Properties predicted by machine learning (not first-principles results)

ML-r²SCAN run on Ba3Al2P4S16 (space group P-1, no. 2) finished: mean electron mass = 2.6 electron masses
ML-r²SCAN run on BiRb5O5 (space group C2/m, no. 12) finished: mean electron mass = 0.6 electron masses
ML-r²SCAN+rVV10 run on PdFrHCl6 (space group P1, no. 1) finished: mean electron mass = 2.3 electron masses
ML-r²SCAN+rVV10 run on (H3O)Cl·H2O (space group P21/c) finished: mean electron mass = 0.5 electron masses
ML-r²SCAN+rVV10 run on Sr2MgSbAs (space group P21/m) finished: mean electron mass = 0.4 electron masses
ML-r²SCAN run on LiBSe2 (space group P21, no. 4) finished: mean electron mass = 1.2 electron masses
ML-r²SCAN+U+rVV10 run on Ni2Co3Sr10F30 (space group Fmm2, no. 42) finished: mean electron mass = 33 electron masses
ML-r²SCAN+rVV10 run on AuNa3Se2 (space group R-3c, no. 167) finished: mean electron mass = 0.4 electron masses
ML-r²SCAN run on K4Tl3ScO8 (space group R-3m) finished: mean electron mass = 0.4 electron masses
ML-r²SCAN+rVV10 run on Rb2SiOSe2 (space group C2/m, no. 12) finished: mean electron mass = 0.4 electron masses
ML-r²SCAN+rVV10 run on MgH4S2I2 (space group Cmm2, no. 35) finished: mean electron mass = 0.5 electron masses
ML-r²SCAN+rVV10 run on C16H26Ga2S2 (space group P-1, no. 2) finished: mean electron mass = 3 electron masses
ML-r²SCAN+rVV10 run on SnPbP4N8 (space group Cm, no. 8) finished: mean electron mass = 1.0 electron masses
ML-r²SCAN+rVV10 run on KSbTe2O6 (space group P21, no. 4) finished: mean electron mass = 1.6 electron masses
ML-r²SCAN+rVV10 run on TcCoO3 (space group R-3, no. 148) finished: mean electron mass = 6 electron masses
ML-r²SCAN run on Ag3Ga6VSr6O19 (space group Ima2, no. 46) finished: mean electron mass = 1.7 electron masses
ML-r²SCAN+rVV10 run on Ti7MgLa10O30 (space group P3, no. 143) finished: mean electron mass = 3 electron masses
ML-r²SCAN+rVV10 run on TcHICl6 (space group P1, no. 1) finished: mean electron mass = 15 electron masses
ML-r²SCAN+rVV10 run on C6H10N2O2 (space group P-1, no. 2) finished: mean electron mass = 4 electron masses
ML-r²SCAN run on CuK2F4 (space group I4/mmm, no. 139) finished: mean electron mass = 3 electron masses
ML-r²SCAN run on NaGaH4 (space group I41/a) finished: mean electron mass = 0.6 electron masses
ML-r²SCAN, over all directions run on Al4Sb2Se9 (space group P21/m, no. 11) finished: mean electron mass = 0.7 electron masses
ML-r²SCAN+rVV10 run on C9H6FNO2 (space group P21/c) finished: mean electron mass = 6 electron masses
ML-r²SCAN+U run on NiMgTlF6 (space group C2/c, no. 15) finished: mean electron mass = 2.5 electron masses